Estimated by a model fitted to DFT

β-Si3N4, extra, interstitial Cr atom beside Al in place of one Si atom by estimated HSE06 (remark: shallow levels aren't counted) → transition level above valence band (-1/-2) 5.61 eV
diamond cubic Si (space group Fd-3m), nearest-neighbor pair of a silicon interstitial and a Na_i interstitial by ML-HSE06 (remark: shallow levels aren't counted) → 0/-1 level, VBM-referenced 0.93 eV
fluorite CaF$_2$, La dopant on a Ca site neighboring an interstitial vanadium atom by estimated HSE06 (remark: shallow levels aren't counted) → acceptor ionization energy (1-/0) 9.32 eV
InGaZnO4 (space group P2/m), 1NN complex of Sr on the In sublattice with substitutional Sr on the In site, an ordered alloy by ML-predicted HSE06 (remark: shallow levels aren't counted) → transition level above valence band (-1/-2) 1.01 eV
Hf0.5Zr0.5O2 in hafnia's polar orthorhombic form, with Hf and Zr in alternate (001) planes, Mn_Zr-V_O complex by ML-predicted HSE06 (remark: shallow levels aren't counted) → +2/+1 level relative to the VBM 1.42 eV
diamond-cubic Ge (space group Fd-3m), 1NN complex of one P atom in place of a host Ge atom with substitutional F on the Ge site by ML-estimated HSE06 (remark: shallow levels aren't counted) → -1/-2 thermodynamic level (from VBM) 0.72 eV
θ-Al2O3, Ta occupying one Al site as a nearest neighbour of Ga at a site normally held by Al by estimated HSE06 (remark: shallow levels aren't counted) → (+2/+1) level measured from the valence band maximum 4.02 eV
zinc-blende GaP, 1NN complex of Sr substituting for Ga with a single Ga vacancy by estimated HSE06 (remark: shallow levels aren't counted) → thermodynamic 0/-1 level above the valence band 0.75 eV
wurtzite GaN, interstitial Mn adjacent to the F-on-N substitution by ML-estimated HSE06 (remark: shallow levels aren't counted) → +1/0 charge-state transition energy above the VBM 2.51 eV
rutile GeO2, nearest-neighbor pair of a Cr_i interstitial and a magnesium atom occupying a germanium site by ML-HSE06 (remark: shallow levels aren't counted) → transition level above valence band (+2/+1) 0.39 eV
α-quartz SiO2, P-on-O substitution and Ga on the Si sublattice on neighbouring sites by surrogate HSE06 (remark: shallow levels aren't counted) → ε(+1/0) above the valence band maximum 2.69 eV
bixbyite In2O3 (space group Ia-3), complex of rhenium at an indium site and a Zr_In substitution by ML-predicted HSE06 (remark: shallow levels aren't counted) → (+2/+1) level measured from the valence band maximum 2.48 eV
rhombohedral LaAlO3, Sr substituting for La beside substitutional Ag on the Al sublattice by ML-predicted HSE06 (remark: shallow levels aren't counted) → 0/-1 level relative to the VBM 0.51 eV
2H-AlN, nearest-neighbour pair of the Cd-on-Al substitution and substitutional Nb on the Al site by ML-HSE06 (remark: shallow levels aren't counted) → transition level above valence band (+1/0) 3.49 eV
β-Ga2O3, Fe on Ga's site next to Ti on Ga's site by estimated HSE06 (remark: shallow levels aren't counted) → ε(+2/+1) referenced to the valence band edge 0.35 eV
anatase TiO2 (space group I41/amd), Na_i defect with one W atom in place of a host Ti atom as its nearest neighbour by estimated HSE06 (remark: shallow levels aren't counted) → transition level above valence band (+2/+1) 3.45 eV
m-HfO₂, complex of an In atom occupying a Hf lattice site and a vanadium interstitial defect by ML-estimated HSE (remark: shallow levels aren't counted) → (1-/0) charge transition level above the VBM 4.27 eV
hafnon, HfSiO4, complex of K in place of one Hf atom and Sr replacing a Si atom by surrogate HSE06 (remark: shallow levels aren't counted) → (-3/-4) level measured from the valence band maximum 3.31 eV
bixbyite Sc2O3, nearest-neighbour pair of the S_O substitutional defect and the Co_i defect by ML-predicted HSE06 (remark: shallow levels aren't counted) → ε(+6/+4) − E_V 0.83 eV
cubic diamond (carbon), defect pair of an interstitial vanadium atom and S at a substitutional site by estimated DFT-HSE06 (remark: shallow levels aren't counted) → E(0/−1) - E_VBM 4.49 eV
MgO (space group Fm-3m), Sb on Mg's site next to Se on O's site by surrogate HSE06 (remark: shallow levels aren't counted) → ε(+3/+2) referenced to the valence band edge 2.88 eV
h-BN (space group P63/mmc), C on B's site next to F on N's site by surrogate HSE06 (remark: shallow levels aren't counted) → (+2/+1) level measured from the valence band maximum 0.92 eV
4H-SiC, Be substituting for Si next to an extra, interstitial Cu atom by surrogate HSE06 (remark: shallow levels aren't counted) → E(0/-1) − E_VBM 0.54 eV
2H-WSe2 (space group P63/mmc), Na on W's site next to interstitial Li by ML-predicted HSE06 (remark: shallow levels aren't counted) → transition level above valence band (0/-1) 0.43 eV
orthorhombic Si2N2O, F on N's site next to interstitial Ni by ML-predicted HSE06 (remark: shallow levels aren't counted) → position of the 0/-2 level above the VBM 5.12 eV
zinc-blende GaAs, Al on the Ga sublattice and one K atom in place of a host Ga atom side by side by estimated HSE06 (remark: shallow levels aren't counted) → -1/-2 charge-state transition energy above the VBM 0.58 eV
molybdenite (MoS2) (space group P63/mmc), N-on-S substitution next to Zr on the Mo sublattice by surrogate HSE06 (remark: shallow levels aren't counted) → thermodynamic charge transition level (-1/-2) from the valence band 0.44 eV
zinc-blende GaSb (space group F-43m), chlorine in place of one antimony atom paired with rhenium on the gallium site by ML-HSE06 (remark: shallow levels aren't counted) → E(0/-1) − E_VBM 0.7 eV
monoclinic ZrO2 (space group P21/c), Ba_Zr substitutional defect immediately neighbouring In on the Zr sublattice by surrogate HSE06 (remark: shallow levels aren't counted) → 0/-1 level relative to the VBM 0.83 eV
tetragonal SnO, Fe substituting for Sn and a single C atom replacing Sn on neighbouring sites by surrogate HSE06 (remark: shallow levels aren't counted) → transition level above valence band (+1/0) 0.42 eV
hexagonal La2O3, nearest-neighbor pair of substitutional S on the O sublattice and Li on the La site by ML-predicted HSE06 (remark: shallow levels aren't counted) → 0/-2 level, VBM-referenced 2.51 eV
cubic BAs (space group F-43m), single B vacancy next to the Cd_B substitutional defect by ML-HSE06 (remark: shallow levels aren't counted) → E(-2/-3) − E_VBM 1.64 eV